Surrogate-model predictions

| crystal | theory | remark | ideal work of separation [J/m²] |
|---|---|---|---|
| RuAl(110)/RuAl2(001) interface | ML-estimated r2SCAN+rVV10 | this method failed a lab check: work of separation | 4.3 |
| V3B4(001)/Sr4P2O(101) interface | ML-estimated r2SCAN+rVV10 | this method failed a lab check: work of separation | 1.4 |
| K2PtS2(011)/AlN(10-10) interface | ML-estimated r2SCAN+rVV10 | - | 0.7 |
| TaN(10-11) (P-6m2)/Ag3Sn(021) interface | ML-estimated r2SCAN+rVV10 | - | 2.8 |
| Pnma IrGe(011) on Fm-3m AcH2(111) | ML-estimated r2SCAN+rVV10 | - | 2.2 |
| P63/mmc Lu(0001) on I4/mcm Zr2Ni(110) | ML-estimated r2SCAN+rVV10 | - | 3 |
| HfS3(001)/YTaO4(001) interface | ML-estimated r2SCAN+rVV10 | - | 0.3 |
| MoSi2(101)/Nb3Sn(110) interface | ML-estimated r2SCAN+rVV10 | - | 5 |
| VN(100)/RhTe(10-10) interface | ML-estimated r2SCAN+rVV10 | - | 0.8 |
| Cmcm ZrSi(111) on P63/mmc PdTe(10-11) | ML-estimated r2SCAN+rVV10 | - | 2.1 |
| NaI(110)/KPrTe2(10-14) interface | ML-estimated r2SCAN+rVV10 | - | 0.3 |
| Ti8C5(01-12)/InP(100) interface | ML-estimated r2SCAN+rVV10 | this method failed a lab check: work of separation | 2.9 |